Rough figures, taken from calculations and perturbed at random.

Q: What is the approximate r2SCAN unrelaxed W_sep for Zr3V on amorphous SiO2 (remark: a learned potential made the glass)? A: 2.8 J/m2.
Note on the Sn(101)/SnS monolayer contact: unrelaxed work of adhesion with approximate r2SCAN+rVV10 is about 0.6 J/m2.
Our approximate r2SCAN estimate of the unrelaxed W_sep for a crystalline W3Al/a-ZrO2 stack, with 4.5 interfacial O atoms per nm² (remark: a learned potential made the glass) is about 1.97 J/m2.
For the unrelaxed work of adhesion of the As(0001)/MoSe2 monolayer contact, approximate r2SCAN+rVV10 yields 0.13 J/m2.
The approximate r2SCAN+rVV10 data give the unrelaxed work of adhesion for the Cu3Au(111)/MoTe2 monolayer contact as 1.35 J/m2.
With approximate r2SCAN, the unrelaxed W_sep for crystalline Hf3ZrN4 on amorphous ZrO2 with 7 O/nm² between them (remark: a learned potential made the glass) is about 5.70 J/m2.
Here the unrelaxed W_sep for a Sc/a-ZrO2 stack (remark: a learned potential made the glass) is given by approximate r2SCAN as about 5.30 J/m2.
Approximate r2SCAN unrelaxed W_sep for a crystalline NbWC2/a-HfO2 stack (remark: a learned potential made the glass): 1.91 J/m2.
The table lists the approximate r2SCAN unrelaxed W_sep for a crystalline MoN/a-ZrO2 stack, with 7 interfacial O atoms per nm² (remark: a learned potential made the glass) as 3.66 J/m2.
For the unrelaxed work of adhesion of the Pb(111)/MoTe2 monolayer contact, approximate r2SCAN+rVV10 yields 0.2 J/m2.
For a system consisting of a crystalline NbTiN2/a-ZrO2 stack, with 2 interfacial O atoms per nm² (remark: a learned potential made the glass), the approximate r2SCAN unrelaxed W_sep is about 3.1 J/m2.
Note that the approximate r2SCAN unrelaxed W_sep for a BiCu/a-ZrO2 stack (remark: a learned potential made the glass) is 0.88 J/m2.
With the approximate r2SCAN+rVV10 functional, the unrelaxed work of adhesion for the TiN(100)/ZrS3 monolayer contact (remark: the sheet didn't stay whole) works out to 2.9 J/m2.
Going by approximate r2SCAN, the unrelaxed W_sep for a Zn/a-Al2O3 stack (remark: a learned potential made the glass) should be about 1.27 J/m2.
